These calculated values have been blurred a little, so none is exact

## monoclinic HfO2, Sn in interstitial configuration, q = 0
approximate r2SCAN results
migration barrier (along [1 0 1]): 2.22 eV